Read every value below as a machine-learned estimate of what the stated method would give, not as a calculation or measurement. Some random noise has been added.

With the ML-hybrid DFT (HSE06) functional, the interstitial trapping energy for a single O interstitial bound to a complex of one vacancy and two In on adjoining lattice sites in α-Ge (remark: all defects neutral) works out to about 2.43 eV.
The entry for Be (hcp) on Ge(110) with one Al atom in place of a host Ge atom at the interface (remark: an idealized interface) records the ML-DFT (r2SCAN) best-site segregation energy (interface minus semiconductor interior) as about -0.88 eV.
According to ML-DFT (r2SCAN), the relaxed separation energy per unit area for the Mo(110)/CaF2(111) (fluorite structure) boundary decorated with an amount of N equivalent to 0.55 ML (remark: not checked against measurements) equals 0.2 J m⁻².
In the case of the Au(111)/SnO2(101) (rutile structure) interface after the addition of 11.0 atoms of H per square nanometre (remark: not checked against measurements), the relaxed work of separation (cost per unit area of detaching the film, with the impurity on the more favourable face) from ML-DFT (r2SCAN) is 0.1 J m⁻².
